Source of all values: a machine-learned model estimating the named method's output, not calculations or measurements. Some random noise has been added.

For the neutral-pair binding energy (positive when the pair is more stable than its separate neutral parts) for zinc-blende GaAs containing Pd at a site normally held by Ga and a single H atom replacing As as nearest neighbours, the ML-predicted HSE06 value is 1.87 eV.
At the ML-predicted r2SCAN level, the best-site segregation energy (interface minus semiconductor interior) for a single Ti interstitial placed at the Zr-on-Ge(111) interface (remark: an idealized interface) is -3.0 eV.
If ML-predicted HSE06 is used for the 1NN complex of Br occupying one Si site with a single Zr atom replacing Si in SiGe, ordered as zinc blende (the real alloy is random), the resulting binding energy (drop in energy from two distant neutral defects to one neutral pair) is 1.1 eV.
Density functional theory with ML-predicted r2SCAN puts the segregation energy per atom (most stable interface position minus a position inside the semiconductor) for the Al_Si substitutional defect at an interface site in the Sb/Si(001) stack (remark: an idealized interface) at -0.70 eV.
Here the attachment energy (one extra neutral interstitial joining a neutral cluster, positive if bound) for the defect in Ge (Fd-3m) made by adding the Pt_i defect to a dopant-vacancy complex of composition Sb4V is given by ML-predicted HSE06 as 2.13 eV.
